Approximate values: calculated results with some random noise added.

At the approximate r²SCAN level, the relative energy of the most stable configuration found at 4.01 Å separation (q = 0, closest pair set to zero) for Si on Ge's site next to Si on Ge's site in diamond-cubic Ge (Fd-3m) is about -0.02 eV.
Note that the approximate HSE complex binding energy (positive = bound) for neutral defects for the complex formed by a Si-on-C antisite and O on the C site in 4H-silicon carbide is 1.3 eV.
Estimated segregation energy per defect for a Σ3 (111) twin boundary in copper with sulfur replacing the host atom at one spacious site per 4 boundary unit cells (approximate r²SCAN): about -0.13 eV.
The approximate r²SCAN data give the conduction band offset ΔE_c (positive if lower in Ge) for the interface of GaAs grown on (001) germanium as -0.2 eV.
At the approximate r²SCAN level, the three-dimensional diffusion barrier (upper limit) for interstitial S diffusion in rhombohedral lithium tantalate (LiTaO3) (R3c, rhombohedral, 2- charge state) (remark: In r2SCAN a form with the displaced host atom further from the guest, or the host further rearranged, lies up to 0.3 eV below the lowest compact form; The lowest form's or the saddle's largest moves, in the smaller cell and then in HSE06, add up to over 0.8 Å, so HSE06's value is less sure) is about 1.07 eV.
Going by approximate r2SCAN+rVV10 with HSE06 band edges, the valence band offset ΔE_v (positive if lower in the top layer) for MoTeS on SbI3 (remark: this method failed a lab check: barrier for holes) should be about -0.02 eV.
For the conduction band offset ΔE_c (positive if lower in the substrate) for an YOF(0001)/Nb2O5(001) stack, the approximate r2SCAN+rVV10 with HSE06 band edges value is 2.53 eV.
Approximate r2SCAN+rVV10 with HSE06 band edges predicts the valence band offset ΔE_v (positive if lower in the top layer) for a bilayer with SnSe on top of PbI2 (remark: this method failed a lab check: barrier for holes) to be about -2.04 eV.
For a system consisting of the complex formed by interstitial H and Ga on the Hf site in monoclinic HZO (HfZrO4) (Pc, alloy in an ordered configuration), the approximate r²SCAN metastable (0/-) charge transition level above the VBM is 5.00 eV.
System: the complex formed by Sc on the Ga site and Mg on the Ga site in wurtzite gallium(III) nitride (P6_3mc); functional: approximate HSE; complex binding energy (positive = bound) for neutral defects: about -0.5 eV.
For the a-HfO2/crystalline WAlC2 interface, with 4.5 interfacial O atoms per nm² (remark: a learned potential made the glass), we find the approximate r²SCAN unrelaxed W_sep to be about 3.33 J/m^2.
